These calculated values have been blurred a little, so none is exact.

Approximate r2SCAN meta-GGA | diffusion of Al-site Zr via Al vacancies in Al2O3 (alumina) (R-3c, corundum, q=-2) | top of the highest hop in which the guest moves | about 2.37 eV
We report the approximate r2SCAN meta-GGA free energy of segregation to grain boundaries for Pt dissolved in Au at 850 K as about -0.09 eV.
Here the electron barrier from the first layer into the second for a SrSnO3/KTa0.25Nb0.75O3 heterostructure on a (001) KTa0.25Nb0.75O3 substrate (remark: this method failed a lab check: barrier for electrons) is given by approximate dielectric-dependent hybrid+SOC as about -0.7 eV.
System: GaAs0.25Sb0.75/InAs on InP(110); functional: approximate HSE06+SOC; hole barrier from the first layer into the second: about 0.41 eV.
For the segregation energy from the bulk for an amorphous Ni0.50(Si,Ge)0.50 contact on Si0.5Ge0.5 (sample 4) with Se in place of the plane-2 Si atom at site 4 (adjacent to 1 Ni, 2 Ge and 2 Si), the approximate r2SCAN (VASP, relaxed) value is about -2.0 eV.
The approximate HSE06 hybrid DFT prediction for the transition level above valence band (+1/0) of C replacing O adjacent to C replacing O in monoclinic hafnium oxide (P2_1/c) (remark: a level of C_O–C_O may be missing) is about 4.10 eV.
Evaluating the binding energy (positive if they attract) (N_O(-1) + Zn_Ga(-1) → N_O–Zn_Ga(-2)) for N on O's site next to Zn on Ga's site in InGaZnO4 (P2/m, an ordered alloy) with approximate PBE0 gives about -0.55 eV.
If you need the segregation energy per defect for a Σ13(510) Mo grain boundary with C at interstitial site 1 and C substituted at the tight site, approximate r2SCAN (VASP, on a learned potential's structure, cutoff ev: 450, mesh ang: 32, semicore: True) gives -1.6 eV.
In the case of La replacing Zr adjacent to Ta replacing Hf in ordered Hf0.5Zr0.5O2 (Pc, long-range-ordered alloy) (remark: the host may rearrange around La_Zr–Ta_Hf(+2); the host may rearrange around La_Zr(+1)), the binding energy (positive if they attract) (La_Zr(+1) + Ta_Hf(+1) → La_Zr–Ta_Hf(+2)) from approximate r2SCAN meta-GGA is -0.03 eV.
